La2IrAgGa (001) in P21/m
functional: ML-DFT-r2SCAN
isotropic surface stress f (tensile positive): 0.66 N/m